Predictions of a model fitted to DFT for possibly hypothetical materials (not first-principles results):

ML-DFT-r2SCAN predicts that Ti2Co2Rh2ZnAl (space group P-4m2) has a plasma frequency of 3.44 eV.